# Surrogate-model predictions

Calculations on Hg3SbBr2Cl in #6 with ML-r²SCAN+rVV10 yield a predicted band gap of 0.5 eV.
Calculations on the cadmium chromium tantalum arsenide Cd4CrTa3As4 in #1 with ML-PBEsol yield a bulk modulus of 97 GPa.
Calculations on amorphous BN:H (70 at.% B, 7 at.% N and 23 at.% H, mass density 2.113 g cm⁻³) with ML-r²SCAN+rVV10 (remark: a learned potential made the glass) yield a Young's modulus of 244 GPa.
Calculations on the (010) surface of Zn2Ga3Ag3Se6S2 in Pmn21 (from the bulk band edges) with ML-HSE06 yield an ionization energy of 5.8 eV.
With ML-r2SCAN, we obtain for amorphous tantalum-gallium-tellurium (36 at.% Ta, 17 at.% Ga and 47 at.% Te) (remark: a learned potential made the glass) a static dielectric constant of 20.
With ML-r²SCAN+rVV10, we obtain for amorphous S87Zn13 oxide (remark: a learned potential made the glass) a density of 3.0 g/cm³.
Calculations on the iridium zinc hydride Ir2Zn2H in #64 with ML-r2SCAN yield an energy of formation of -0.1 eV/atom.
Calculations on the (100) surface of tin titanium selenide Sn2TiSe4 in #19 with ML-r²SCAN+rVV10 yield an ionization energy of 5.0 eV.